According to ML-r2SCAN+rVV10, Cs2TiCl6 (space group P21) (remark: without LO-TO splitting) has a top optical phonon of 359 cm⁻¹. According to ML-r2SCAN+rVV10, Sc2S2BrCl (space group I-4) has an energy of formation of -2.17 eV per atom. At the ML-HSE level, Al2Zn3B2P2Se6 (space group Pc) shows an estimated band gap of 2.90 eV. According to ML-r2SCAN+rVV10, LiCaSb (space group Pnma) has a hole mass of 0.307 m_e. At the ML-r2SCAN+U level, Sr2Ca6Mn7GeO24 (space group P1) shows a mean electron mass of 0.50 electron masses. According to ML-r2SCAN+rVV10, KUCl6 (space group C2) has an estimated band gap of 1.78 eV. At the ML-r²SCAN level, a Ca2RuH4(021) slab (space group Cmcm) shows a surface energy of 0.70 J/m². At the ML-r2SCAN+rVV10 level, (HfO2)0.725(Y2O3)0.099(SiO2)0.176 glass (remark: a learned potential made the glass) shows a Young's modulus of 129 GPa. According to ML-r²SCAN, Fe64CoSi63 (space group Pm-3m) has an energy of formation of -0.27 eV per atom. According to ML-r²SCAN, Cs2RbGaO3 (space group C2/m) has a hole mass of 11.5 m_e. At the ML-r2SCAN+rVV10 level, 1L-WSe2 supported on Y (0001) shows a unrelaxed work of separation of 1.82 J/m². According to ML-r²SCAN, Sn7S93 glass (remark: a learned potential made the glass) has a static dielectric constant of 5.66. According to ML-r2SCAN+rVV10, tetragonal V8N (100)/tetragonal BiOBr (001) (remark: this method failed a lab check) has a work of separation of 1.03 J/m². At the ML-r²SCAN level, Rb3MoIrO2F8 (space group C2/m) shows a hole mass of 12.2 m_e. According to ML-r2SCAN+rVV10 with HSE06 band edges, α-Al (110) deposited on orthorhombic LaYO3 (001), lattice match 3 (remark: this method failed a lab check) has an electron barrier of 2.51 eV. At the ML-r2SCAN+rVV10 level, Sc2Te3 (space group P2/m) shows an energy of formation of -1.42 eV per atom.